formula & symmetry & theory & r2SCAN gap with the coupling [eV] \\
\hline
BaYIn$_2$CuTe$_6$ & R$\bar{3}$m & ML-r2SCAN + spin-orbit coupling & 0.26 \\
sodium thallium strontium bromide NaTl$_2$SrBr$_5$ & Cmc2$_1$ & ML-r2SCAN + spin-orbit coupling & 3.19 \\
C$_2$H$_5$NS & P2$_1$/c & ML-r2SCAN + spin-orbit coupling & 3.22 \\
Mg$_2$Be$_2$SSe$_3$ & P$\bar{1}$ & ML-r2SCAN + spin-orbit coupling & 3.44 \\
CsKZrF6 & P312 & ML-r2SCAN + spin-orbit coupling & 7.55 \\
Ba$_2$SiTe$_5$ & Cm & ML-r2SCAN + spin-orbit coupling & 0.48 \\
AgBW4O14 & P21/c & ML-r2SCAN + spin-orbit coupling & 1.54 \\
CeCdAsN & R-3m & ML-r2SCAN + spin-orbit coupling & 0.43 \\
rubidium copper zirconium telluride Rb$_2$Cu$_2$ZrTe$_4$ & C222 & ML-r2SCAN + spin-orbit coupling & 1.33 \\
CaZrSe3 & Pnma & ML-r2SCAN + spin-orbit coupling & 0.61 \\
actinium silver tungsten oxide AcAgW$_2$O$_8$ & C2/m & ML-r2SCAN + spin-orbit coupling & 3.26 \\
cesium rubidium barium bromide Cs$_2$RbBa$_3$Br$_9$ & P$\bar{3}$ & ML-r2SCAN + spin-orbit coupling & 4.81 \\